Estimated by a model fitted to DFT

1. BAs (boron monoarsenide) (F-43m), diffusion of B-site Y via B vacancies, zinc-blende, q = +1: surrogate r2SCAN migration barrier 4.02 eV
2. hexagonal La2O3 (P-3m1), Al on La's site next to Ba on La's site: ML-predicted HSE06 (remark: shallow levels aren't counted) transition level above valence band (0/-1) 0.9 eV
3. Ga2O3 (C2/m), W migration by the interstitial mechanism, β-phase, charge +1: estimated r2SCAN migration barrier 0.94 eV
4. quartz (silicon(IV) oxide) (P3221), S–Hf complex (S_O–Hf_Si): surrogate HSE06 binding energy (positive if they attract) (Hf_Si(0) + S_O(0) → Hf_Si–S_O(0)) 0.08 eV